Rough figures, taken from calculations and perturbed at random

crystal	symmetry	system	method	remark	result
HfZrO4	Pc	W on Hf's site next to a vacancy of O, an ordered alloy	approximate hybrid DFT (HSE06)	-	E_bind for (W_Hf-Vac_O)⁰ from W_Hf⁰ + Vac_O⁰ (positive means attraction) 0.91 eV
4H-SiC	-	vacancy-mediated germanium diffusion on the silicon sublattice, -2 charge state, unpaired electrons: 2	approximate hybrid DFT (HSE06)	-	barrier to migration along the (0 0 1) plane 2.63 eV
wurtzite GaN	-	ruthenium hopping between interstitial positions, +2 charge state	approximate hybrid DFT (HSE06)	At the highest saddle the closed shell isn't the lowest electronic state; If the spin changes on the way, to 2 unpaired electrons, the barrier in r2SCAN could be as low as 2.25 eV; If the spin changes on the way, to 2 unpaired electrons, the barrier in HSE06 could be as low as 2.46 eV	barrier to migration along the (0 0 1) plane 2.52 eV
zinc-blende GaSb	-	nitrogen hopping between interstitial positions, -1 charge state	approximate hybrid DFT (HSE06)	r2SCAN's barrier changed by -0.35 eV from the smaller supercell to the larger, so it may not be converged in the cell's size; The final single points moved r2SCAN's barrier by +0.31 eV, so it depends on the k-points, or on which electronic state a run finds	energy barrier for three-dimensional migration 1.13 eV
alpha-Al2O3	R-3c	vacancy of Al next to a vacancy of O	approximate hybrid DFT (HSE06)	v_Al–v_O(+3) can rearrange into a lower defect; the host may rearrange around v_Al–v_O(+3); the host may rearrange around v_Al(+1); v_Al can rearrange into a lower defect	E_bind for (Vac_Al-Vac_O)³⁺ from Vac_Al⁺ + Vac_O²⁺ (positive means attraction) 1.28 eV
zinc-blende GaP	-	arsenic hopping between interstitial positions, +1 charge state	approximate hybrid DFT (HSE06)	-	energy barrier for three-dimensional migration 0.65 eV
hexagonal BN	-	vacancy-mediated phosphorus diffusion on the nitrogen sublattice, +1 charge state	approximate DFT (r2SCAN)	-	barrier to migration along the (0 0 1) plane 5.27 eV
monoclinic HfO2	P21/c	pair made of a calcium-for-hafnium substitution and a carbon-for-oxygen substitution	approximate hybrid DFT (HSE06)	-	E_bind for EF at midgap (positive means attraction) 2.66 eV
α-quartz SiO2	P3221	P on Si's site next to a vacancy of Si	approximate hybrid DFT (HSE06)	P_Si–v_Si(-1) has rearranged away from the named sites; the host may rearrange around P_Si–v_Si(-1); P_Si–v_Si(-3) may not be converged	(-/3-) defect level above the top of the valence band 5.52 eV
Si-I	-	pair made of nickel in an interstitial position and sulfur at a substitutional site	approximate hybrid DFT (HSE06)	-	(2+/+) defect level below the bottom of the conduction band 0.62 eV
bixbyite In2O3	Ia-3	molybdenum-for-indium substitution	approximate hybrid DFT (HSE06)	-	(2+/+) defect level above the top of the valence band 2.21 eV
wurtzite AlN	-	pair made of a nitrogen vacancy defect and a carbon-for-nitrogen substitution	approximate hybrid DFT (HSE06)	at or just beyond a band edge in HSE06	(2-/3-) defect level above the top of the valence band 6.04 eV
wurtzite ZnO	-	pair made of an indium-for-zinc substitution and a copper-for-zinc substitution	approximate hybrid DFT (HSE06)	-	(+/0) defect level below the bottom of the conduction band 0.41 eV
rutile GeO2	-	pair made of a nitrogen-for-oxygen substitution and a nitrogen-for-oxygen substitution	approximate hybrid DFT (HSE06)	-	E_bind for (N_O-N_O)⁻ from N_O⁻ + N_O⁰ (positive means attraction) 0.3 eV
β-Ga2O3	C2/m	S on O's site next to interstitial O	approximate hybrid DFT (HSE06)	-	E_bind for (S_O-O_i)⁰ from S_O⁰ + O_i⁰ (positive means attraction) 1.56 eV
fluorite-type CaF2	-	lanthanum hopping between interstitial positions, +3 charge state	approximate hybrid DFT (HSE06)	-	energy barrier for three-dimensional migration 3.33 eV